# Approximate values from a learned model

Calculations on melt-quenched amorphous Ta–Ge–Si (33 at.% Ta, 45 at.% Ge and 22 at.% Si) with ML-r²SCAN+rVV10 (remark: a learned potential made the glass) yield a formation energy of -0.01 eV/atom. With ML-r²SCAN+rVV10, we obtain for amorphous In72As16W12 oxide (remark: a learned potential made the glass) a formation energy of -1.84 eV/atom. Calculations on melt-quenched amorphous B$_{0.7}$Ge$_{0.3}$O$_x$ with ML-r²SCAN+rVV10 (remark: a learned potential made the glass) yield a formation energy of -2.26 eV/atom. With ML-r²SCAN, we obtain for a-Fe–Co–Hf–B (40 at.% Fe, 35 at.% Co, 9 at.% Hf and 16 at.% B) (remark: a learned potential made the glass) a formation energy of -0.03 eV/atom. With ML-r²SCAN+rVV10, we obtain for melt-quenched amorphous Ga$_{0.37}$In$_{0.32}$Sn$_{0.18}$Zn$_{0.13}$O$_x$ (remark: a learned potential made the glass) a formation energy of -1.83 eV/atom. Calculations on a-Fe–Co–Ge–B (63 at.% Fe, 13 at.% Co, 7 at.% Ge and 17 at.% B) with ML-r²SCAN (remark: a learned potential made the glass) yield a formation energy of 0.02 eV/atom. With ML-r²SCAN+rVV10, we obtain for amorphous Si58N19C23 at 2.433 g/cm³ (remark: a learned potential made the glass) a formation energy of -0.09 eV/atom. With ML-r²SCAN+rVV10, we obtain for melt-quenched amorphous Nb$_{0.46}$Al$_{0.34}$Hf$_{0.2}$O$_x$ (remark: a learned potential made the glass) a formation energy of -3.13 eV/atom.